Neural-network predictions for known or invented materials

According to ML-DFT (r2SCAN), Hf2Cu/H-terminated diamond(111) has an interfacial energy of 0.79 J/m2.
According to ML-DFT (r2SCAN), MoRh3 on Ga2AsSb(001) has an interfacial energy of 0.40 J/m2.
At the ML-DFT (r2SCAN) level, MgIn/InAs(110) shows an interfacial energy of 0.21 J/m2.
At the ML-DFT (r2SCAN) level, Pb on AlP(001) shows an interfacial energy of 0.90 J/m2.
According to ML-DFT (r2SCAN), Sc2Pt/BeTe(110) has an interfacial energy of -0.23 J/m2.
According to ML-DFT (r2SCAN), Ag3In/Ge(111) has an interfacial energy of 0.57 J/m2.
At the ML-DFT (r2SCAN) level, Ta2C/Ga2AsP(001) shows an interfacial energy of 1.12 J/m2.
At the ML-DFT (r2SCAN) level, YIr/CdTe(001) shows an interfacial energy of -0.24 J/m2.
According to ML-DFT (r2SCAN), Lu5Si3/Si(001), with interfacial Au has an interfacial energy of 0.60 J/m2.
At the ML-DFT (r2SCAN) level, Sc/c-BN(001) shows an interfacial energy of 0.18 J/m2.
According to ML-DFT (r2SCAN), NiBi2/ZnO(000-1) has an interfacial energy of 0.89 J/m2.
According to ML-DFT (r2SCAN), ZrCu5/CdSe(10-10) has an interfacial energy of 0.22 J/m2.
According to ML-DFT (r2SCAN), PtPb4 on GaN(0001) has an interfacial energy of 1.49 J/m2.
According to ML-DFT (r2SCAN), Lu on Si(001) has an interfacial energy of -1.77 J/m2.
According to ML-DFT (r2SCAN), Y2Au/AlGaAs2(001) has an interfacial energy of -1.20 J/m2.
According to ML-DFT (r2SCAN), RhTe2/Ge(111) has an interfacial energy of 0.41 J/m2.
At the ML-DFT (r2SCAN) level, Pt2Si on ZnTe(110) shows an interfacial energy of 1.03 J/m2.
At the ML-DFT (r2SCAN) level, LaPt2/diamond(001) shows an interfacial energy of 4.33 J/m2.
According to ML-DFT (r2SCAN), MgRh/GaN(000-1) has an interfacial energy of 1.50 J/m2.
According to ML-DFT (r2SCAN), TaNi2/GaP(001) has an interfacial energy of 0.78 J/m2.
According to ML-DFT (r2SCAN), Lu5Si3/Si(110) has an interfacial energy of 0.83 J/m2.
According to ML-DFT (r2SCAN), ScAs/4H-SiC(0001) has an interfacial energy of 2.02 J/m2.
At the ML-DFT (r2SCAN) level, ScAl3 on ZnO(10-10) shows an interfacial energy of -3.93 J/m2.
At the ML-DFT (r2SCAN) level, TiPt8/AlGaN2(10-10) shows an interfacial energy of 1.32 J/m2.
According to ML-DFT (r2SCAN), InBi/AlGaAs2(001) has an interfacial energy of 0.54 J/m2.
According to ML-DFT (r2SCAN), Cu/InGaAs2(001) has an interfacial energy of 1.04 J/m2.
At the ML-DFT (r2SCAN) level, LaIr5/InGaP2(001) shows an interfacial energy of -0.92 J/m2.
At the ML-DFT (r2SCAN) level, ScAl3/Si(110), with interfacial Er shows an interfacial energy of 0.34 J/m2.
At the ML-DFT (r2SCAN) level, Ti2Ga on InGaAs2(001) shows an interfacial energy of 0.23 J/m2.
At the ML-DFT (r2SCAN) level, NbH2 on ZnO(0001) shows an interfacial energy of -1.69 J/m2.
At the ML-DFT (r2SCAN) level, EuSi2 on H-terminated diamond(111) shows an interfacial energy of -0.17 J/m2.
At the ML-DFT (r2SCAN) level, Rh2Ge/Si(001), with interfacial Ge shows an interfacial energy of -0.34 J/m2.